Estimates for ideal, clean interfaces

Within ML-r2SCAN+rVV10, a NiB(010)/Cu3NbSe4(100) junction (remark: this method failed a lab check: work of separation) is found to have a work of separation per unit area of 1.05 J/m2.
the VSi2(11−21)–CuZn(110) interface was studied in ML-r2SCAN+rVV10 (remark: this method has passed no lab check, and failed one on pairs that react), where its interface separation energy equals 2.3 J/m2.
Within ML-r2SCAN+rVV10, a Cs2S(100)/cubic BN(100) junction is found to have a work of separation per unit area of 1.06 J/m2.
a ThTe(111)/ZrRu(111) junction was studied in ML-r2SCAN+rVV10, where its work of separation per unit area equals 3.82 J/m2.
a Co2MnGa(100)/TiN(100) junction was studied in ML-r2SCAN+rVV10, where its work of separation per unit area equals 2.94 J/m2.
a Ta2N(0001)/NdAlO3(0001) junction was studied in ML-r2SCAN+rVV10 (remark: this method failed a lab check: work of separation), where its work of separation per unit area equals 2.34 J/m2.
Within ML-r2SCAN+rVV10, Pm-3m ZrRu(111) on R-3m Ba3P2O8(0001) (remark: this method failed a lab check: work of separation) is found to have a work of separation per unit area of 0.9 J/m2.
a PaAs2(001)/Pt(100) junction was studied in ML-r2SCAN+rVV10, where its work of separation per unit area equals 3.66 J/m2.
Within ML-r2SCAN+rVV10, a β-MoTe2(001)/YMg(111) junction is found to have a work of separation per unit area of 1.55 J/m2.
Within ML-r2SCAN+rVV10, a VNi3(101)/GaP(110) junction (remark: this method failed a lab check: work of separation) is found to have a work of separation per unit area of 3.38 J/m2.
Fm-3m Pt(100) on Pm-3m YAg(100) was studied in ML-r2SCAN+rVV10, where its work of separation per unit area equals 5.34 J/m2.
Within ML-r2SCAN+rVV10, an In(101)/Bi2O2Se(101) junction (remark: this method failed a lab check: work of separation) is found to have a work of separation per unit area of 0.66 J/m2.
Within ML-r2SCAN+rVV10, a TiSi2(010) (Cmcm)/Ba3GeO(010) junction (remark: this method failed a lab check: work of separation) is found to have a work of separation per unit area of 1.1 J/m2.
an YZn(110)/TaP(101) junction was studied in ML-r2SCAN+rVV10, where its work of separation per unit area equals 3 J/m2.
Cmcm ZrGe2(010) on I4/mmm La2BiO2(101) was studied in ML-r2SCAN+rVV10, where its work of separation per unit area equals 1.78 J/m2.
Within ML-r2SCAN+rVV10, a HfS2(0001)/WS2(0001) junction is found to have a work of separation per unit area of 0.28 J/m2.
a NiS(02-21)/CoAl(110) junction was studied in ML-r2SCAN+rVV10, where its work of separation per unit area equals 2.48 J/m2.
a SiS2(100)/MgPdF6(01-12) junction was studied in ML-r2SCAN+rVV10, where its work of separation per unit area equals 0.22 J/m2.
the MoB2(01−12)–La(001) interface was studied in ML-r2SCAN+rVV10 (remark: this method has passed no lab check, and failed one on pairs that react), where its interface separation energy equals 3.07 J/m2.
Cmc21 WP2(010) on P3121 Te(10-10) was studied in ML-r2SCAN+rVV10 (remark: this method failed a lab check: work of separation), where its work of separation per unit area equals 0.34 J/m2.
Within ML-r2SCAN+rVV10, a ScAlO3(001)/RuP2(010) junction is found to have a work of separation per unit area of 1.52 J/m2.
Within ML-r2SCAN+rVV10, a Hf2S(10-10)/RbLuS2(0001) junction (remark: this method failed a lab check: work of separation) is found to have a work of separation per unit area of 0.24 J/m2.
a Pd2Ge(11-21)/Ta5Ge3(110) junction was studied in ML-r2SCAN+rVV10, where its work of separation per unit area equals 3.65 J/m2.
a RbNdO2(0001)/Ge(110) junction was studied in ML-r2SCAN+rVV10, where its work of separation per unit area equals 0.43 J/m2.
Within ML-r2SCAN+rVV10, Pnma TaVO5(100) on Pmn21 Ag3PSe4(110) is found to have a work of separation per unit area of 0.2 J/m2.
Within ML-r2SCAN+rVV10, a LaMg3(110)/Au(100) junction is found to have a work of separation per unit area of 3.1 J/m2.
a Sr2Ru3O10(10-1)/GeSe(001) junction was studied in ML-r2SCAN+rVV10 (remark: this method failed a lab check: work of separation), where its work of separation per unit area equals 1.05 J/m2.
Within ML-r2SCAN+rVV10, a VN(100)/FePt(001) junction is found to have a work of separation per unit area of 3.42 J/m2.
P63/mmc Tm(10-11) on P6/mmm ZrB2(0001) was studied in ML-r2SCAN+rVV10, where its work of separation per unit area equals 4.55 J/m2.
Within ML-r2SCAN+rVV10, the NbC(001)–Ni(001) interface (remark: this method has passed no lab check, and failed one on pairs that react) is found to have an interface separation energy of 3.39 J/m2.
a SrHg(110)/VTc(110) junction was studied in ML-r2SCAN+rVV10, where its work of separation per unit area equals 2.26 J/m2.
Pm-3m YMg(100) on I4/mcm Ba3SiO5(110) was studied in ML-r2SCAN+rVV10 (remark: this method failed a lab check: work of separation), where its work of separation per unit area equals 1.66 J/m2.